Estimated by a model fitted to DFT

Formula, Theory, Remark, Interfacial work of separation [J/m2]
cubic Co2FeSi(111) deposited on cubic Na(111), estimated r2SCAN+rVV10, -, 1.62
cubic Pt(111) deposited on cubic Rh2P(110), estimated r2SCAN+rVV10, -, 3.4
cubic Ir3Ge7(100) deposited on cubic CdSe(100), estimated r2SCAN+rVV10, this method failed a lab check: work of separation, 1.1
tetragonal YSi2(001) deposited on cubic LiBr(100), estimated r2SCAN+rVV10, this method failed a lab check: work of separation, 0.39
orthorhombic V6Si5(110) deposited on cubic TiTc(100), estimated r2SCAN+rVV10, -, 5.16
tetragonal IrO2(101) deposited on tetragonal TiAl(110), estimated r2SCAN+rVV10, -, 5.2
cubic Cs2TeBr6(111) deposited on tetragonal TeO2(110), estimated r2SCAN+rVV10, -, 0.2
cubic HfIr3(111) deposited on tetragonal LaOCl(001), estimated r2SCAN+rVV10, this method failed a lab check: work of separation, 0.78
P-3m1 Zr5Te6(11-20) on P63/mcm Ti5Si3(10-10), estimated r2SCAN+rVV10, -, 2.7
tetragonal BaNb7O9(001) deposited on cubic GaP(110), estimated r2SCAN+rVV10, this method failed a lab check: work of separation, 0.75
orthorhombic LaYO3(100) deposited on rhombohedral RbLuS2(10-14), estimated r2SCAN+rVV10, -, 1.02
cubic YNi2(111) deposited on rhombohedral GaF3(0001), estimated r2SCAN+rVV10, this method failed a lab check: work of separation, 4.08
hexagonal Ti2AlC(0001) deposited on orthorhombic Pd7Se4(100), estimated r2SCAN+rVV10, -, 4.13
TaB(111)/Be(0001) interface, estimated r2SCAN+rVV10, "this method has passed no lab check, and failed one on pairs that react", 3.66
hexagonal YSF(0001) deposited on cubic BeTe(111)B, estimated r2SCAN+rVV10, -, 1.05
Cmcm Hf3AlN(021) on Fm-3m VN(100), estimated r2SCAN+rVV10, -, 3.51
AlN(10−10)/Ni(001) interface, estimated r2SCAN+rVV10, this method failed its lab check, 2.78
rhombohedral MoB2(10-11) deposited on hexagonal InN(10-10), estimated r2SCAN+rVV10, this method failed a lab check: work of separation, 2.84
tetragonal NbPd3(112) deposited on trigonal SnS2(0001), estimated r2SCAN+rVV10, this method failed a lab check: work of separation, 1.78
Pm-3m TiRe(110) on R-3m RbHoSe2(10-14), estimated r2SCAN+rVV10, this method failed a lab check: work of separation, 1.46
orthorhombic Pt2Ge3(100) deposited on cubic ScPt(111), estimated r2SCAN+rVV10, -, 3.17
orthorhombic YSi(111) deposited on cubic Cu(100), estimated r2SCAN+rVV10, -, 2.45
Na(110) on N-ended MoN(11−20) (δ-MoN structure), estimated r2SCAN+rVV10, "this method has passed no lab check, and failed one on pairs that react", 1.49
orthorhombic ZnAs(001) deposited on monoclinic HfSe3(101), estimated r2SCAN+rVV10, -, 0.44